Machine-learning estimates, not calculations

Calculations on CuAu₃(111) with a titanium disilicide (001) (Fddd) overlayer with ML-estimated r2SCAN+rVV10 yield a work of separation W_sep of 2.89 J/m2.
With ML-estimated r2SCAN+rVV10, we obtain for Ag(111) on ScB2(10−11) (aluminium diboride structure) (remark: this method has passed no lab check, and failed one on pairs that react) a work of separation W_sep of 2.04 J/m2.
With ML-estimated r2SCAN+rVV10, we obtain for strontium nitride iodide (112̄0) with a vanadium(110) overlayer (remark: this method failed a lab check: work of separation) a work of separation W_sep of 1.55 J/m2.
Calculations on Pnma NiGe(001) on P63/mmc Hf(0001) with ML-estimated r2SCAN+rVV10 yield a work of separation W_sep of 4.09 J/m2.
Calculations on Ca₄P₂O(001) with a TmMg(110) overlayer with ML-estimated r2SCAN+rVV10 (remark: this method failed a lab check: work of separation) yield a work of separation W_sep of 1.07 J/m2.
Calculations on tribarium silicate (112) with a nickel disilicide (110) overlayer with ML-estimated r2SCAN+rVV10 (remark: this method failed a lab check: work of separation) yield a work of separation W_sep of 0.46 J/m2.
Calculations on PtAl(100) with a platinum(100) overlayer with ML-estimated r2SCAN+rVV10 yield a work of separation W_sep of 3.88 J/m2.
Calculations on strontium cyanamide (112̄0) with a SrCaGe(100) overlayer with ML-estimated r2SCAN+rVV10 yield a work of separation W_sep of 0.66 J/m2.
Calculations on lithium bromide (110) with a monoclinic molybdenum dioxide (010) overlayer with ML-estimated r2SCAN+rVV10 (remark: this method failed a lab check: work of separation) yield a work of separation W_sep of 0.58 J/m2.
With ML-estimated r2SCAN+rVV10, we obtain for strontium titanate (110) with a cobalt(II,III) oxide (110) overlayer a work of separation W_sep of 2.55 J/m2.
With ML-estimated r2SCAN+rVV10, we obtain for BaCu₂O₂(001) with a LaMg(110) overlayer (remark: this method failed a lab check: work of separation) a work of separation W_sep of 2.1 J/m2.
Calculations on strontium fluoride (110) with a barium indate (100) overlayer with ML-estimated r2SCAN+rVV10 yield a work of separation W_sep of 1.25 J/m2.
Calculations on cobalt(0001) deposited on β-silicon nitride-structured silicon nitride (101̄0) with ML-estimated r2SCAN+rVV10 (remark: this method failed its lab check) yield a work of separation W_sep of 2.56 J/m2.
With ML-estimated r2SCAN+rVV10, we obtain for thorium(IV) nitride (0001) with an yttrium monoselenide (100) overlayer (remark: this method failed a lab check: work of separation) a work of separation W_sep of 1.06 J/m2.
With ML-estimated r2SCAN+rVV10, we obtain for barium chloride (100) with a cadmium metaarsenate (101̄0) overlayer a work of separation W_sep of 0.47 J/m2.
Calculations on dicobalt boride (110) with a β-W(111) overlayer with ML-estimated r2SCAN+rVV10 yield a work of separation W_sep of 6.45 J/m2.